a-Ga95Hf5; ML-r²SCAN (remark: a learned potential made the glass); formation energy E_f 0.05 eV/atom
non-crystalline Ta31Ga16As12Te41; ML-r2SCAN+rVV10 (remark: a learned potential made the glass); formation energy E_f -0.23 eV/atom
non-crystalline 67.5SnO2-32.5In2O3 (mol%); ML-r2SCAN+rVV10 (remark: a learned potential made the glass); formation energy E_f -1.76 eV/atom
non-crystalline 55Al2O3-35.7TeO2-9.3HfO2 (mol%); ML-r2SCAN+rVV10 (remark: a learned potential made the glass); formation energy E_f -2.72 eV/atom
amorphous Hf48Ti42Lu10 oxide; ML-r2SCAN+rVV10 (remark: a learned potential made the glass); formation energy E_f -3.57 eV/atom
amorphous Ba18Se56In26; ML-r2SCAN+rVV10 (remark: a learned potential made the glass); formation energy E_f -0.99 eV/atom
non-crystalline Ge20Sb15Se65; ML-r2SCAN+rVV10 (remark: a learned potential made the glass); formation energy E_f -0.19 eV/atom
non-crystalline 27.9In2O3-52.9GeO2-19.1Ga2O3 (mol%); ML-r2SCAN+rVV10 (remark: a learned potential made the glass); formation energy E_f -1.82 eV/atom
amorphous Si83Pd17; ML-r²SCAN (remark: a learned potential made the glass); formation energy E_f 0.16 eV/atom
non-crystalline 48Y2O3-46Ga2O3-6Al2O3 (mol%); ML-r2SCAN+rVV10 (remark: a learned potential made the glass); formation energy E_f -2.98 eV/atom
amorphous Ca44Zr38Hf18 oxide; ML-r2SCAN+rVV10 (remark: a learned potential made the glass); formation energy E_f -3.53 eV/atom
non-crystalline Si0.64B0.36O1.087N0.488; ML-r2SCAN+rVV10 (remark: a learned potential made the glass); formation energy E_f -2.17 eV/atom
amorphous Sn36Ge36S16Zn12 oxide; ML-r2SCAN+rVV10 (remark: a learned potential made the glass); formation energy E_f -1.74 eV/atom
amorphous Hf86Al10La4 oxide; ML-r2SCAN+rVV10 (remark: a learned potential made the glass); formation energy E_f -3.70 eV/atom
non-crystalline 37.9Al2O3-23.4HfO2-20.7ZrO2-17.9TeO2 (mol%); ML-r2SCAN+rVV10 (remark: a learned potential made the glass); formation energy E_f -3.09 eV/atom
non-crystalline Al0.38W0.26Y0.25Si0.11O0.778N0.778; ML-r2SCAN+rVV10 (remark: a learned potential made the glass); formation energy E_f -2.17 eV/atom
amorphous Hf51La24Zr14Si11 oxide; ML-r2SCAN+rVV10 (remark: a learned potential made the glass); formation energy E_f -3.67 eV/atom
non-crystalline 60.1HfO2-28Ta2O5-11.9Nb2O5 (mol%); ML-r2SCAN+rVV10 (remark: a learned potential made the glass); formation energy E_f -3.28 eV/atom
non-crystalline Ge40Se45S15; ML-r2SCAN+rVV10 (remark: a learned potential made the glass); formation energy E_f -0.19 eV/atom
non-crystalline 53SiO2-32BaO-15ZrO2 (mol%); ML-r2SCAN+rVV10 (remark: a learned potential made the glass); formation energy E_f -3.23 eV/atom
non-crystalline 46HfO2-39.1GeO2-14.9B2O3 (mol%); ML-r2SCAN+rVV10 (remark: a learned potential made the glass); formation energy E_f -2.71 eV/atom
amorphous Ni58Zr17Se25; ML-r²SCAN (remark: a learned potential made the glass); formation energy E_f -0.48 eV/atom
non-crystalline Ge4Se96; ML-r2SCAN+rVV10 (remark: a learned potential made the glass); formation energy E_f 0.06 eV/atom
non-crystalline 39.8Ga2O3-37.2In2O3-23ZnO (mol%); ML-r2SCAN+rVV10 (remark: a learned potential made the glass); formation energy E_f -1.86 eV/atom